Estimates, from a fitted model

For each compound: ML-estimated bandgap [eV]; ML-estimated optical dielectric constant; ML-estimated average volume per atom [Å³ per atom]; ML-estimated heat conductivity [W/(m K)]
ZrS1.31Se0.69 is 1.51 9 23.5 6.3
Tl₂S₃ is 1.67 7.7 25.8 0.74
AlSb₀.₃₆As₀.₆₄ is 1.74 9 24.8 25.5
Tl5.97V0.03TeO6 is 2.20 6.4 19.25 0.76
Al₁.₉₅Fe₀.₀₅PdCl₈ is 2.63 2.9 26.8 1.40
Zn0.1Hg0.9Te is 0.15 13 33.0 0.94
ZnSi₀.₉₈Ti₀.₀₂P₂ is 2.09 9 19.08 18.1
CaLiV0.6P0.4O4 is 3.80 3.2 12.06 2.31